Approximate values from a learned model for known or invented materials:

| crystal | symmetry | functional | remark | result |
|---|---|---|---|---|
| DyIrGe2 | Immm | ML-r2SCAN, quasi-harmonic to first order | - | mean linear thermal expansion at 300 K by r2SCAN 9 10⁻⁶/K |
| hexagonal GaN(10-10) covered by tetragonal TaO2(110) | - | ML-r2SCAN+rVV10 with HSE06 band edges | this method failed a lab check | electron barrier 0.7 eV |